# Learned estimates of DFT results for real and hypothetical materials (not simulated directly)

ML-r2SCAN gives FeNi2Ru9 [P4/mmm] an estimated E_gap of 0.00 eV.

ML-r2SCAN+rVV10 predicts that Cu(001) on SrMoO4(001) (scheelite structure) (remark: this method failed a lab check) has a W_sep of 0.70 J/m^2.

ML-r2SCAN predicts that Mn3Cu4PdS10 [R-3m] has a formation enthalpy of -0.53 eV atom⁻¹.

ML-HSE06 with spin–orbit coupling predicts that AlAs0.625Sb0.375/In0.3125Al0.1875Ga0.5As on GaSb(110) (remark: this method failed a lab check) has a conduction-band edge of In0.3125Al0.1875Ga0.5As above that of AlAs0.625Sb0.375 of -0.92 eV.